tetragonal CaMn2P2 (I4/mmm, no. 139) by ML-r2SCAN+U and HSE06 → ωLO,max 353 1/cm
Rb3ZrV2NiO9 (P41212) by ML-r2SCAN and PBEsol → ωLO,max 936 1/cm
RaZn(CO3)F2 (P63/m) by ML-r2SCAN → ωLO,max 1517 1/cm
triclinic FS5Sb (P1, no. 1) by ML-r2SCAN+rVV10 and r2SCAN → ωLO,max 582 1/cm